compound; symmetry; method; intensity of the strongest infrared line [km/mol]
CaHfF6; C2/c; ML-DFT-r2SCAN; 593
RbAgF; No. 2; ML-r2SCAN+rVV10 and r2SCAN; 137
Tl3BS3; No. 11; ML-DFT-r2SCAN; 1089
Y3PdGa5O14; No. 150; ML-DFT-r2SCAN; 2012
CsKMnBr4; No. 11; ML-r2SCAN+U+rVV10 and HSE06; 108
NdMg2NbN4; No. 31; ML-DFT-r2SCAN; 2056
Ba2YLu3Te8; P-1; ML-r2SCAN+rVV10 and r2SCAN; 564
CoSn2O5; No. 63; ML-r2SCAN+U and PBEsol+U; 1092
Ba3AlRu2O9; P63/mmc; ML-r2SCAN and HSE06; 3911
K2SbF5; No. 19; ML-DFT-r2SCAN; 285
SrCa2Cu3S7N; Cc; ML-DFT-r2SCAN; 611
CrV(PO4)2F2; P-1; ML-r2SCAN+U and HSE06; 4914
LiY(CN2)2; Pbcn; ML-DFT-r2SCAN; 5140
La2BeSiO6; No. 5; ML-DFT-r2SCAN; 979
YBiO3; No. 62; ML-PBEsol+U; 951
TeMnGeO4; P-1; ML-r2SCAN+U and HSE06; 750
Sc3TlS6; No. 146; ML-DFT-r2SCAN; 2701
In6LiO12; No. 148; ML-DFT-r2SCAN; 2888
LuAgTe2; No. 113; ML-r2SCAN+rVV10 and r2SCAN; 256
Ba3Y3NbGe2O14; No. 150; ML-DFT-r2SCAN; 2705
Ta4FeCo3Bi4O24; No. 2; ML-r2SCAN+U and HSE06; 4799
LaHf4O9; No. 1; ML-r2SCAN and PBEsol+U; 1695
MgNiTa4O12; No. 15; ML-r2SCAN+U and HSE06; 3098
Rb4Li3Ta3Ga3Co3Pd2; No. 216; ML-DFT-r2SCAN; 1215
BaSrPtO3; C2/m; ML-DFT-r2SCAN; 1060
Sr2FeSb4W9N3O48; No. 14; ML-r2SCAN+U and HSE06; 5505
CdSc2Te4; No. 227; ML-DFT-r2SCAN; 1760
MgAl6Cd2Te12; No. 82; ML-r2SCAN+rVV10 and r2SCAN; 1268
Cs3NdCr3O12; No. 15; ML-DFT-r2SCAN; 2586
KFeH4V4O14; No. 14; ML-r2SCAN+U+rVV10 and HSE06; 8154
In6WO12; No. 148; ML-DFT-r2SCAN; 4703
SrCuF4; No. 88; ML-DFT-r2SCAN; 430